Surrogate-model predictions

ML-predicted hybrid DFT (HSE06) predicts that interstitial W (W_i) diffusion in polar orthorhombic hafnium oxide (space group Pca21) (net charge 0) has a migration barrier of 2.43 eV.
estimated hybrid DFT (HSE06) gives O on the C site next to N on the Si site in 4H-silicon carbide (space group P63mc) (remark: shallow levels aren't counted) an ε(0/+) − Ev of 2.76 eV.
estimated hybrid DFT (HSE06) predicts that the F interstitial next to Na on the Si site in alpha-quartz silica (space group P3221) has a binding energy of the complex for Na_Si⁻ + F_i⁻ → (Na_Si–F_i)²⁻ (positive if bound) of 1.07 eV.
ML-predicted hybrid DFT (HSE06) gives the Li interstitial next to the Li interstitial in silicon-I a binding energy of the complex for n-type limit, EF = Ec (positive if bound) of -0.03 eV.
ML-hybrid DFT (HSE06) gives K on the Zn site next to Ag on the Zn site in wurtzite zinc oxide a binding energy of the complex for Ag_Zn⁺ + K_Zn⁻ → (Ag_Zn–K_Zn)⁰ (positive if bound) of 0.68 eV.
ML-estimated DFT (r2SCAN) predicts that interstitial Pd (Pd_i) diffusion in wurtzite aluminum nitride (space group P63mc) (doubly positive) has a migration barrier of 1.45 eV.
estimated DFT (r2SCAN) predicts that V_N-mediated C_N diffusion in β-silicon nitride (space group P63/m) (doubly positive) has a migration barrier of 3.93 eV.
ML-predicted DFT (r2SCAN) predicts that interstitial Cl (Cl_i) diffusion in wurtzite gallium nitride (space group P63mc) (triply positive) has a migration barrier of 1.49 eV.
ML-hybrid DFT (HSE06) predicts that the Fe interstitial next to an In-site vacancy in bixbyite indium oxide (space group Ia-3) has a binding energy of the complex for V_In⁰ + Fe_i²⁺ → (V_In–Fe_i)²⁺ (positive if bound) of 2.45 eV.
ML-estimated hybrid DFT (HSE06) gives the N interstitial next to the K interstitial in alpha-alumina (space group R-3c) (remark: shallow levels aren't counted) an ε(2+/3+) − Ev of 1.04 eV.
surrogate hybrid DFT (HSE06) predicts that C on Zr's site next to interstitial N in ZrSiO4 (space group I41/amd) (remark: shallow levels aren't counted) has an ε(3−/2−) − Ev of 5.25 eV.
ML-hybrid DFT (HSE06) gives Be on Zr's site next to Lu on Hf's site in HfZrO4 (space group Pc) (an ordered alloy) a binding energy of the complex for Be_Zr²⁻ + Lu_Hf⁻ → (Be_Zr–Lu_Hf)³⁻ (positive if bound) of -0.1 eV.
estimated hybrid DFT (HSE06) predicts that C on Ti's site next to Zn on Ti's site in rutile TiO2 (space group P42/mnm) has a binding energy of the complex for neutral defects (positive if bound) of 0.74 eV.
estimated hybrid DFT (HSE06) gives La on the Y site next to F on the O site in cubic yttrium oxide a binding energy of the complex for neutral defects (positive if bound) of 0.13 eV.
ML-hybrid DFT (HSE06) predicts that substitutional Te next to substitutional P in diamond-cubic germanium has a binding energy of the complex for n-type limit, EF = Ec (positive if bound) of 0.33 eV.
surrogate hybrid DFT (HSE06) gives vanadium on the Ge site next to F on the Ge site in zinc-blende Si0.5Ge0.5 (ordered alloy structure) (remark: shallow levels aren't counted) an ε(0/2+) − Ev of 0.47 eV.